These calculated values have been blurred a little, so none is exact

approximate DFT-HSE06 run on HfO2 in Pca21, hydrogen interstitial defect adjacent to a zirconium atom occupying a hafnium lattice site finished: binding energy (positive if bound) for (Zr_Hf-H_i)′ formed from Zr_Hf^× + H_i′ = 0.01 eV
approximate DFT-HSE06 run on quartz (SiO2) in P3221, carbon atom occupying a silicon lattice site adjacent to a carbon atom occupying a silicon lattice site (remark: the host may rearrange around C_Si–C_Si(-1)) finished: binding energy (positive if bound) for (C_Si-C_Si)′ formed from C_Si^× + C_Si^× + e⁻ = 1.36 eV
approximate DFT-HSE06 run on GaN, native nitrogen interstitial adjacent to a manganese atom occupying a gallium lattice site finished: binding energy (positive if bound) for (Mn_Ga-N_i)^× formed from Mn_Ga′ + N_i^• = 1.38 eV
approximate DFT-HSE06 run on 4H-SiC in P63mc, carbon vacancy defect adjacent to an arsenic atom occupying a silicon lattice site finished: binding energy (positive if bound) for Fermi level at the valence band maximum = -0.48 eV